{"formula": "Ba2Au4Sb3Si", "sg": "P-4m2", "xc": "ML-DFT (r2SCAN)", "resistivity times mean free path along best axis [×10⁻¹⁶ Ω m²]": 19.7}